Machine-learning estimates, not calculations

wurtzite BeO [P63mc], one N atom in an interstitial position directly beside an empty O lattice site by ML-predicted HSE06 (remark: shallow levels aren't counted) -> transition level above valence band (+3/+2) 0.41 eV
α-Al2O3, extra, interstitial oxygen atom beside fluorine in place of one oxygen atom by ML-HSE06 (remark: shallow levels aren't counted) -> (+2/+1) level measured from the valence band maximum 0.74 eV
polar orthorhombic HfO2, nearest-neighbor pair of interstitial Fe and Lu at a Hf site by surrogate HSE06 (remark: shallow levels aren't counted) -> position of the +1/0 level above the VBM 2.84 eV
quartz-type GeO2, complex of Cl replacing an O atom and S on the O site by ML-estimated HSE06 (remark: shallow levels aren't counted) -> ε(+2/+1) − E_V 1.06 eV
wurtzite AlN, C_Al-Na_Al complex by surrogate HSE06 (remark: shallow levels aren't counted) -> ε(0/-1) referenced to the valence band edge 1.55 eV
alpha-quartz SiO2, nearest-neighbor pair of an oxygen interstitial and an extra, interstitial chromium atom by ML-HSE06 (remark: shallow levels aren't counted) -> transition level for +2/+1 relative to the VBM 0.91 eV
3C-SiC, Sb-on-C substitution next to one O atom in place of a host Si atom by ML-estimated HSE06 (remark: shallow levels aren't counted) -> transition level above valence band (+1/0) 2.14 eV
β-Ga2O3, Mo in place of one Ga atom paired with a Nb atom occupying a Ga site by ML-HSE06 (remark: shallow levels aren't counted) -> transition level above valence band (+4/+3) 1.38 eV
α-GaN, Hf on Ga's site next to Mn on Ga's site by ML-HSE06 (remark: shallow levels aren't counted) -> transition level for +2/+1 relative to the VBM 0.41 eV
silicon, single Bi atom replacing Si next to O occupying one Si site by surrogate HSE06 (remark: shallow levels aren't counted) -> transition level above valence band (0/-1) 0.99 eV
beta-Si3N4 [P63/m], Y_Si substitution beside titanium on the silicon site by ML-HSE06 (remark: shallow levels aren't counted) -> ε(-1/-2) above the valence band maximum 4.27 eV
sphalerite (ZnS), Be on Zn's site next to interstitial Co by surrogate HSE06 (remark: shallow levels aren't counted) -> thermodynamic +1/0 level above the valence band 3.1 eV